Output of a DFT surrogate for possibly hypothetical materials (not calculations)

We ran ML-r2SCAN+rVV10 on Y2Ge2O7(100) (P4_32_12)/SrZnO2(101) (Pnma) (remark: this method failed a lab check) and found that its work of separation W_sep is 1.44 J/m^2.

We ran ML-r2SCAN+rVV10 on Fm-3m BaF2(110) on Cm InGa3N4(010) [wurtzite (11-20)] (remark: this method failed a lab check) and found that its work of separation W_sep is 0.81 J/m^2.

We ran ML-r2SCAN+rVV10 on Ca2Al2O5(010) (Ima2)/MgF2(101) (P4_2/mnm) (remark: this method failed a lab check) and found that its work of separation W_sep is 1.67 J/m^2.

When NaLuS2(10-14) (R-3m)/YNiBi(100) (F-43m) is calculated with ML-r2SCAN+rVV10 (remark: this method failed a lab check), the work of separation W_sep is 1.12 J/m^2.

We ran ML-r2SCAN+rVV10 on ScGe(111) (Cmcm)/RuB2(100) (Pmmn), lattice match 4 (remark: this method failed a lab check) and found that its work of separation W_sep is 2.87 J/m^2.

When RuO2(110) (P4_2/mnm)/GaAs(100) (F-43m) is calculated with ML-r2SCAN+rVV10 (remark: this method failed a lab check), the work of separation W_sep is 1.67 J/m^2.

When TaRu(110) (P4/mmm)/BaSnO3(100) (Pm-3m), lattice match 2 is calculated with ML-r2SCAN+rVV10 (remark: this method failed a lab check), the work of separation W_sep is 3.34 J/m^2.

We ran ML-r2SCAN+rVV10 on Fm-3m SrTe(100) on F-43m AlP(110) (remark: this method failed a lab check) and found that its work of separation W_sep is 0.37 J/m^2.